* trigonal HoLuZn2In2 intermetallic (space group P3m1, No. 156): ML-r²SCAN bulk modulus 76 GPa
* tetragonal Li2ZrCo4Al intermetallic (space group P4/mmm, No. 123): ML-GGA-PBEsol estimated band gap 0.0 eV
* trigonal nickel aluminum oxide (Ni6Al2O9) (space group P-31m, No. 162): ML-r2SCAN+U shear modulus 114 GPa
* trigonal calcium strontium beryllium silicide (CaSr3Be4Si4) (space group P-3m1, No. 164), (0001) facet: ML-r²SCAN work function 1.8 eV
* β-Al0.5In0.25Ga1.25O3/β-AlIn0.25Ga0.75O3 on β-AlGaO3(−201): an ML model of a dielectric-dependent hybrid with spin–orbit coupling (remark: this method failed a lab check) hole barrier from the first layer into the second 0.2 eV
* tetragonal Y5Zn4Cu intermetallic (space group P4/mmm, No. 123): ML-r²SCAN estimated band gap 0.0 eV
* orthorhombic Al4Sb2Te3 (space group Imm2, No. 44), C in an interstitial position (C_i): an ML model of the study of a defect (r2SCAN, against HSE06's band edges) (remark: further charges may be stable) defect's formation energy in mid-gap, under the growth that favours it 3.4 eV
* Al0.5625Ga0.4375As0.6875P0.3125/In0.1875Ga0.8125As on InP(001): ML-HSE06 with spin–orbit coupling (remark: this method failed a lab check) hole barrier from the first layer into the second -0.3 eV
* monoclinic C17H15N2O2 (space group Cc, No. 9): ML-r2SCAN+rVV10 hole mass 11 m_e
* Rh2SiSe5 (space group P-1), at 300 K: ML-r2SCAN+rVV10 isotopically pure lattice thermal conductivity 10 W/(m K)
* amorphous GaGeSiS (atomic ratio Ga:Ge:Si:S = 12:41:15:32): ML-r2SCAN+rVV10 (remark: a learned potential made the glass) Young's modulus 66 GPa
* amorphous Zr30.7Hf2.7O66.7: ML-r2SCAN+rVV10 (remark: a learned potential made the glass) density 5.9 g/cm³